Estimated by a model fitted to DFT

According to ML-r2SCAN+rVV10, a cubic HoTl(100)/tetragonal tungsten disilicide (110) junction has a work of separation W_sep of 3.24 J/m².
At the ML-r2SCAN+rVV10 level, a β-Ta₂N(112̄1̄)/L12 ThRh₃(100) junction shows a work of separation W_sep of 5.18 J/m².
At the ML-r2SCAN+rVV10 level, the iron(110)–Sr-terminated orthorhombic perovskite-structured strontium hafnate (101) interface (remark: this method failed a lab check: a work of adhesion's change between two substrates) shows a work of separation W_sep of 1.19 J/m².
According to ML-r2SCAN+rVV10, a zinc-blende beryllium telluride (100)/tetragonal barium ditelluride (101) junction has a work of separation W_sep of 0.84 J/m².
According to ML-r2SCAN+rVV10, a cubic HfW₂(111)/hexagonal magnesium(0001) junction has a work of separation W_sep of 3.65 J/m².
At the ML-r2SCAN+rVV10 level, the tantalum(110)–carbon(110) (diamond type) interface (remark: this method failed its lab check) shows a work of separation W_sep of 6.03 J/m².
At the ML-r2SCAN+rVV10 level, a cubic Co₂MnSi(211)/tetragonal tin monoxide (001) junction (remark: this method failed a lab check: work of separation) shows a work of separation W_sep of 1.33 J/m².
According to ML-r2SCAN+rVV10, Fm-3m AcH2(110) on Im-3m Ta(110) has a work of separation W_sep of 1.71 J/m².
At the ML-r2SCAN+rVV10 level, a hexagonal ruthenium(0001)/tetragonal BaAu₂O₄(110) junction (remark: this method failed a lab check: work of separation) shows a work of separation W_sep of 2.33 J/m².
According to ML-r2SCAN+rVV10, a tantalum nitride (112̄0) (P6̄2m)/cubic NiMnSb(100) junction has a work of separation W_sep of 2.64 J/m².
According to ML-r2SCAN+rVV10, an orthorhombic Cu₂SnTe₃(101)/cubic cobalt disilicide (111) junction has a work of separation W_sep of 1.49 J/m².
According to ML-r2SCAN+rVV10, Cmcm NbB(001) on Fm-3m Tl2PtCl6(111) (remark: this method failed a lab check: work of separation) has a work of separation W_sep of 1.4 J/m².
According to ML-r2SCAN+rVV10, a cubic Pd₃Sn(100)/D03 triiron silicide (100) junction has a work of separation W_sep of 4.78 J/m².
At the ML-r2SCAN+rVV10 level, I-42m Cu2CdSnS4(001) on I-42m Cu2WS4(001) shows a work of separation W_sep of 0.41 J/m².
According to ML-r2SCAN+rVV10, Pm-3m LuMg(100) on Pnma Ca2GeO4(100) (remark: this method failed a lab check: work of separation) has a work of separation W_sep of 1.19 J/m².
At the ML-r2SCAN+rVV10 level, a tetragonal Hf₅Te₄(100)/CsCl-type NdCd(110) junction shows a work of separation W_sep of 1.22 J/m².